FReAl (space group P-62m) / ML-r2SCAN meta-GGA / C44: 58.9 GPa